Output of a DFT surrogate for known or invented materials

## BaTi2O5 (Pnma), F on O's site
ML-hybrid DFT (HSE06) results
remark: further charges may be stable
ε(+/0) − Ev: 3.9 eV

## CaZn3O4 (#8), interstitial H
ML-hybrid DFT (HSE06) results
remark: further charges may be stable
ε(+/0) − Ev: 3.0 eV

## AgMg2GaSe4 (I-42m), Ga vacancy
ML-hybrid DFT (HSE06) results
remark: further charges may be stable
ε(+/0) − Ev: 0.8 eV

## ZrZn8Ge3Si4P16 (#82), Zr vacancy
ML-hybrid DFT (HSE06) results
remark: further charges may be stable
ε(+/0) − Ev: 0.5 eV

## ordered Cd0.5Zn0.5Se (#8), substitutional vanadium impurity at the Zn site
ML-r2SCAN+rVV10 with HSE06 band edges results
remark: further charges may be stable
ε(+/0) − Ev: 1.3 eV

## tetragonal chalcocite (copper(I) sulfide), substitutional Mg impurity at the Cu site
ML-DD-RSH-CAM results
remark: further charges may be stable
ε(+/0) − Ev: 1.9 eV

## SrGe(PO4)2 (P-1), Ge on Sr's site
ML-DD-RSH-CAM results
remark: further charges may be stable
ε(+/0) − Ev: 3.1 eV

## Mg2ZnO3 (#164), substitutional Li impurity at the Mg site
ML-DD-RSH-CAM results
remark: further charges may be stable
ε(+/0) − Ev: 1.0 eV

## Bi2Ge2S5 (#62), S vacancy
ML-hybrid DFT (HSE06) results
remark: further charges may be stable
ε(+/0) − Ev: 1.0 eV

## CaSc2O4 (Cmcm), Cl on O's site
ML-hybrid DFT (HSE06) results
remark: further charges may be stable
ε(+/0) − Ev: 4.5 eV

## NaDySe2 (#166), substitutional Mg impurity at the Na site
ML-r2SCAN+rVV10 with HSE06 band edges results
remark: further charges may be stable; 4f levels left out
ε(+/0) − Ev: 2.6 eV

## silver metagermanate (Ag2GeO3) (#19), interstitial H
ML-r2SCAN with HSE06 band edges results
remark: further charges may be stable
ε(+/0) − Ev: 1.2 eV

## SrY2O4 (Fd-3m), C on O's site
ML-r2SCAN with HSE06 band edges results
remark: further charges may be stable
ε(+/0) − Ev: 2.7 eV

## Rb2GeTeO6 (#74), Ge antisite on the O site
ML-r2SCAN with HSE06 band edges results
remark: further charges may be stable
ε(+/0) − Ev: 2.2 eV

## Li3NbSe2S2 (#160), substitutional Cl impurity at the Se site
ML-hybrid DFT (HSE06) results
remark: further charges may be stable
ε(+/0) − Ev: 1.9 eV

## RbMgHF2 (#123), native Rb interstitial
ML-hybrid DFT (HSE06) results
remark: further charges may be stable
ε(+/0) − Ev: 5.6 eV